A fitted model's guesses for real and hypothetical materials:

Crystal & Symmetry & System & Method & Remark & Result \\
\hline
Pb$_{2}$P$_{2}$S$_{6}$ & P2$_{1}$/c & oxygen dopant on a sulfur site (O$_\text{S}$), at the chemical potential limit most favorable to the defect & ML-r²SCAN with HSE06 band edges & further charges may be stable & formation energy with the Fermi level at midgap 0.3 eV \\
zircon-type HfSiO$_{4}$ & - & phosphorus dopant on a silicon site (P$_\text{Si}$), at the chemical potential limit most favorable to the defect & ML-r²SCAN with HSE06 band edges & further charges may be stable & formation energy with the Fermi level at midgap -0.4 eV \\
CuZn$_{2}$GaTe$_{4}$ & I$\bar{4}$2m & tantalum dopant on a zinc site (Ta$_\text{Zn}$) & an ML model of the study of a defect (r²SCAN, against HSE06's band edges) & further charges may be stable & ΔE$_{f}$ of the defect at midgap under optimal growth conditions for its formation 2.5 eV \\
Sn$_{2}$TeAs$_{2}$ & I4$_{1}$md & vacancy on the tin sublattice (V$_\text{Sn}$), at the chemical potential limit most favorable to the defect & ML-r²SCAN+rVV10 with HSE06 band edges & further charges may be stable & formation energy with the Fermi level at midgap 1.3 eV \\